Estimates, from a fitted model

# ML-estimated band gap [electron volts]; ML-estimated Debye temperature [K]; ML-estimated thermal conductivity [W/(cm K)]; ML-estimated volume per atom [Å³]
ScGa0.1Al0.9Te3 0.97 198 0.0113 30.6
RuSi0.85Ge0.15 0.31 475 0.071 13.01
Li2Ga2SiSe6 [Fdd2, no. 43] 3.13 245 0.0162 23.5
CsZn4Ga5Te12 1.72 184 0.0152 31.1
Rb0.92K0.08Cr3O5 [C2/m, no. 12] 2.34 482 0.0394 11.95
Ga0.84In0.16As0.28Sb0.72 0.59 268 0.0494 27.6
GaAs0.95N0.05 1.21 345 0.140 22.0
CoBr1.5I0.5 3.57 133 0.0176 28.0
Ba0.2Sr0.8Mg2N2 2.65 507 0.0387 14.99
La10S14O 2.81 281 0.0149 24.3
Ba2.46Sr0.54As2O8 5.18 341 0.0194 15.69
BaBe2P2 1.17 431 0.0401 18.29
Te0.85Se0.15O2 3.49 243 0.0134 14.75
GaP0.65Sb0.35 1.63 362 0.143 22.9
CsLi0.56W1.44O6 3.90 223 0.0105 16.38
Ce0.85Mn0.15O2 2.57 438 0.058 13.01
CdPH3O5 5.44 362 0.0162 10.29
PClO [Pmmn, no. 59] 4.97 204 0.0383 22.4
MnFe(SnN2)2 0.99 430 0.141 12.94
BTe0.05Se0.95 2.66 324 0.436 17.41
Cs2CuCl2Br2 1.91 122 0.0067 33.9
Eu3Ag2W2Se8 1.35 172 0.0108 25.0
LiScZn2O4 4.26 516 0.060 11.09
Tl1.9K0.1S 1.15 105 0.0053 29.0